Mg₂SnSe₄ in I-4, #82
functional: ML-DFT-r2SCAN
ion-clamped dielectric constant (r²SCAN): 5.48

Ca₂InGaF₈ in P2/m, #10
functional: ML-DFT-HSE06
ε_inf: 2.54

BaTi₃SiAs₂O₁₄ in C2/m, #12
functional: ML-r2SCAN0
ε_inf: 3.61

Na₃CaFe₂(PO₄)₃ in C2/c, #15
functional: ML-HSE06, on the structure from r2SCAN+U
ε_inf: 2.74

SrNi(SeO₄)₂ in R-3, #148
functional: ML-r2SCAN+U and HSE06
ε_inf: 3.16

Ba₃Sc₂MoO₉ in P-3m1, #164
functional: ML-DFT-HSE06
ε_inf: 4.54

Ba₇LaUZn₇O₁₈ in Imm2, #44
functional: ML-DFT-r2SCAN
ε_inf: 4.39

Li₉PCl₃O₅ in Pm-3m, #221
functional: ML-DFT-HSE06
ε_inf: 2.76

K₂NiFe(CP)₆ in Fm-3m, #225
functional: ML-DFT-HSE06
ε_inf: 5.67

Bi₂Ge₃Te₆ in R-3m, #166
functional: ML-r2SCAN and r2SCAN+rVV10
ε_inf: 31.7

Sr2YAlS5 in Cmc21
functional: ML-r2SCAN and r2SCAN+rVV10
ε_inf: 4.88

CsKLi₂Se₂ in P4mm, #99
functional: ML-DFT-r2SCAN
ion-clamped dielectric constant (r²SCAN): 3.87

CsRb₃SbP₃O₁₂ in R3, #146
functional: ML-DFT-HSE06
ε_inf: 2.41

BiMnIn2S6 in P-1
functional: ML-DFT-r2SCAN
ion-clamped dielectric constant (r²SCAN): 9.6

Mn₃TiO₆ in P-1, #2
functional: ML-DFT-HSE06
ε_inf: 5.71

Ca₃Al₂P₄ in C2/c, #15
functional: ML-DFT-r2SCAN
ε_inf: 7.59

LiZnGaS₃ in Cc, #9
functional: ML-DFT-r2SCAN
ε_inf: 4.84

FeNbO₄ (iron(III) niobate) in P2₁/c, #14
functional: ML-HSE06, on the structure from r2SCAN+U
ε_inf: 5.96

Na₂MgSnSe₄ in C2, #5
functional: ML-DFT-r2SCAN
ε_inf: 5.10

MgPTe₃ in C2/m, #12
functional: ML-DFT-r2SCAN
ion-clamped dielectric constant (r²SCAN): 8.5

La₃ScVS₇ in P6₃, #173
functional: ML-r2SCAN and HSE06
ε_inf: 6.52

AgNdF₄ in Pnma, #62
functional: ML-DFT-r2SCAN
ε_inf: 2.80

Ga₂Si₂Ag₂TeO₇ in Pmma, #51
functional: ML-DFT-r2SCAN
ε_inf: 4.01

Sr₃CaZn₂Pb₆O₁₈ in Pmc2₁, #26
functional: ML-DFT-r2SCAN
ion-clamped dielectric constant (r²SCAN): 5.53